# Neural-network predictions for materials that may not exist (not first-principles results)

When monoclinic K4ThCl7F in Cm is calculated with ML-HSE06, the estimated bandgap energy is 6.41 eV.
When monoclinic K2NaAsO4 in Pm is calculated with ML-HSE06, the estimated bandgap energy is 5.37 eV.
When CaNiFeO4 in Pmm2 is calculated with ML-HSE06, the estimated bandgap energy is 0.00 eV.
When orthorhombic Sc4CdBr6 in Pbam is calculated with ML-HSE06, the estimated bandgap energy is 0.16 eV.
When rhombohedral SrCdCr2O8 in R-3 is calculated with ML-HSE06, the estimated bandgap energy is 3.99 eV.
When orthorhombic Be3TeSe2 in Fdd2 is calculated with ML-HSE06 with spin-orbit coupling, the estimated bandgap energy is 2.98 eV.
When TeC6Se2N2Cl2O in P-1 is calculated with ML-HSE06, the estimated bandgap energy is 0.89 eV.
We ran ML-HSE06 on tetragonal Ba3RaP2O9 in P-42_1c and found that its estimated bandgap energy is 6.02 eV.
We ran ML-HSE06 on MnCr3CoF13 in Immm and found that its estimated bandgap energy is 3.77 eV.
We ran ML-HSE06 on UMn4P2 in P42/mnm and found that its estimated bandgap energy is 0.00 eV.
When CaIrZnSn in C2/m is calculated with ML-HSE06, the estimated bandgap energy is 0.00 eV.
When K3MnHg6B3Ru2Se17 in P3 is calculated with ML-GW (G₀W₀@HSE06), the estimated bandgap energy is 1.49 eV.
When monoclinic K2Mn2USe6 in C2/m is calculated with ML-HSE06, the estimated bandgap energy is 0.46 eV.
When tetragonal CaCu2SnS4 in I-42m is calculated with ML-GW (G₀W₀@HSE06), the estimated bandgap energy is 1.89 eV.
We ran ML-HSE06 on orthorhombic CCl3F in Pnma and found that its estimated bandgap energy is 6.43 eV.
We ran ML-HSE06 on monoclinic LiIn5Si6Ge4Se18 in P2_1 and found that its estimated bandgap energy is 1.75 eV.
When monoclinic Ag2Pd3OsO6 in C2/m is calculated with ML-HSE06, the estimated bandgap energy is 0.56 eV.
When trigonal CsCaInAs2O8 in P-3m1 is calculated with ML-HSE06, the estimated bandgap energy is 4.87 eV.
We ran ML-HSE06 on triclinic GeAl(OH)2F3 in P-1 and found that its estimated bandgap energy is 6.03 eV.
When monoclinic RbCeI4 in C2/m is calculated with ML-HSE06, the estimated bandgap energy is 3.60 eV.
We ran ML-HSE06 on monoclinic Hg2SiF5 in Cm and found that its estimated bandgap energy is 0.15 eV.
We ran ML-HSE06 on Sm4Cd2CePtO12 in P-1 (remark: 4f levels left out) and found that its estimated bandgap energy is 3.07 eV.
When C19H17N in P21 is calculated with ML-G0W0 with spin-orbit coupling, the estimated bandgap energy is 4.98 eV.
We ran ML-G0W0 with spin-orbit coupling on monoclinic Cs2Rb14Si7Br32N in P2_1/m and found that its estimated bandgap energy is 2.83 eV.
We ran ML-HSE06 on trigonal ZrCdPdWO8 in P-31c and found that its estimated bandgap energy is 3.21 eV.
We ran ML-HSEsol on monoclinic K8Ba8Nb8SeS31 in Pm and found that its estimated bandgap energy is 2.89 eV.
When orthorhombic Ca5As2Te2 in Cmce is calculated with ML-G0W0 with spin-orbit coupling, the estimated bandgap energy is 2.19 eV.
We ran ML-HSE06 on tetragonal Tl5LaCl8 in I-4 and found that its estimated bandgap energy is 4.28 eV.
When Mn2Sc2S5 in C2221 is calculated with ML-HSE06, the estimated bandgap energy is 2.10 eV.
We ran ML-HSE06 on Co2In2O7 in I41/amd and found that its estimated bandgap energy is 1.89 eV.
We ran ML-HSE06 on orthorhombic Rb2AcReN4 in Pmn2_1 and found that its estimated bandgap energy is 3.02 eV.
We ran ML-HSE06 on trigonal Cu2ZnMn(AsO4)2 in P3m1 and found that its estimated bandgap energy is 1.57 eV.